Machine-learning estimates, not calculations

Q: What does estimated r2SCAN+rVV10 give for Pnma Cr₃C (011) on P6₃/mmc Os (101̄0)?
A: The work of separation is 6.33 J/m².

Q: What does estimated r2SCAN+rVV10 give for P6₃/mmc RhTe (101̄0) on Pm3̄m Ni₃Ge (110)?
A: The work of separation is 2.32 J/m².

Q: What does estimated r2SCAN+rVV10 give for P3̄m1 MgCl₂ (0001) on R3̄m NiBr₂ (0001)?
A: The work of separation is 0.23 J/m².

Task: estimate the estimated r2SCAN+rVV10 result for P6₃/mmc Ru (0001) on P2₁ Te₂O₅ (001) (remark: this method failed a lab check: work of separation).
Answer: work of separation 1.49 J/m²

Task: estimate the estimated r2SCAN+rVV10 result for P2₁/c Pt₅Se₄ (001) on Pn3̄m SiC₂N₄ (110) (remark: this method failed a lab check: work of separation).
Answer: work of separation 0.32 J/m²

Task: estimate the estimated r2SCAN+rVV10 result for I41/amd Sn(110) on Cmcm Y3Ge4(001).
Answer: work of separation 1.51 J/m²

Task: estimate the estimated r2SCAN+rVV10 result for P63/mmc MnSb(10-10) on C2/c Ta2O5(110) (remark: this method failed a lab check: work of separation).
Answer: work of separation 0.52 J/m²

Q: What does estimated r2SCAN+rVV10 give for I4/mcm CuAl₂ (110) on Fm3̄m VH₂ (110)?
A: The work of separation is 2.35 J/m².